# A fitted model's guesses for possibly hypothetical materials (not calculations)

ML-r2SCAN+D3 predicts that a-Ga₈S₁₉Sb₇Se₆₆ (remark: a learned potential made the glass) has a formation energy per atom of -0.07 eV/atom.